Surrogate-model predictions for materials that may not exist (not first-principles results).

crystal & symmetry & system & method & remark & result \\
\hline
Cu$_3$NbSe$_2$S$_2$ & Cmm2, orthorhombic & Mg replacing Cu & ML-HSE06 hybrid DFT & further charges may be stable & (+/0) donor level above the valence band 1.61 eV \\
a-Al$_2$O$_3$ with a largely disordered HfV overlayer & - & - & ML-r2SCAN meta-GGA & a learned potential made the glass; this method failed a lab check & eWF 3.53 eV \\
P4/mmm FePt(101) on P-3m1 Ge2Sb2Te5(0001) & - & - & ML-r2SCAN+rVV10 & this method failed a lab check & work of separation per unit area 1.29 J/m^2 \\
NaCl(100) (Fm-3m)/Sr$_2$NBr(0001) (R-3m) junction, lattice match 2 & - & - & ML-r2SCAN+rVV10 with HSE06 band edges & - & valence band step from Sr$_2$NBr to NaCl -2.15 eV \\